C5H4O3 (space group #19)
functional: ML-DFT-HSE06
high-frequency dielectric constant: 2.66

Bi(N3)3 (space group P-1)
functional: ML-DFT-r2SCAN
high-frequency dielectric constant: 4.35